Within ML-r²SCAN+rVV10, MgSb2Te4 in bilayer form (remark: this method failed a lab check) is found to have a separation energy per unit area of 0.304 J/m².

Within ML-hybrid DFT (HSE06), EuOCl [R-3m] is found to have a high-frequency dielectric constant ε∞ of 3.61.

amorphous Si0.9La0.1O1.95 on Si was studied in ML-r²SCAN with hybrid band edges (remark: a learned potential made the glass; this method failed a lab check), where its conduction band discontinuity ΔEc (positive if higher in Si0.9La0.1O1.95) equals 2.88 eV.

Within ML-DFT (r2SCAN), Zr3Ga2 on CdTe(001) is found to have an interfacial energy of 0.02 J/m².

Within an ML model of a dielectric-dependent hybrid + SOC, the interface of β-(AlxIn1−x)2O3 (x = 0.75) with β-(InxGa1−x)2O3 (x = 0.125), strained to β-Al0.75Ga1.25O3 (010) (remark: this method failed a lab check) is found to have a valence band discontinuity ΔEv (positive if higher in β-Al1.5In0.5O3) of -0.19 eV.

Within ML-r²SCAN with HSE06 band edges, O vacancy in AgAu7(SeO3)8 [P-1] (remark: further charges may be stable) is found to have a transition level ε(+1/0) measured from the VBM of 0.74 eV.

Zn(0001)/scheelite-type HfGeO4(112) was studied in ML-r²SCAN+rVV10 with HSE06 band edges, where its ΦBn equals 2.66 eV.

Within ML-r²SCAN+rVV10, a dilute Cu impurity in Bi-II is found to have a solution energy relative to the elemental solute of 1.14 eV.

Within ML-hybrid DFT (HSE06), C on P's site in In4As3P [Pmm2] (remark: further charges may be stable) is found to have a transition level ε(0/-1) measured from the VBM of 0.02 eV.

Within ML-hybrid DFT (HSE06), a V_Cr center in LiGaCr2O8 [C2/m] (remark: further charges may be stable) is found to have a transition level ε(0/-1) measured from the VBM of 3.18 eV.

Within ML-DFT (r2SCAN), MnNiP(110) surface [F-43m] is found to have an electron work function of 4.38 eV.

glassy SiYAlTiOx (Si:Y:Al:Ti = 66:15:10:9) was studied in ML-DFT (r2SCAN) (remark: a learned potential made the glass), where its energy of formation equals -3.08 eV atom⁻¹.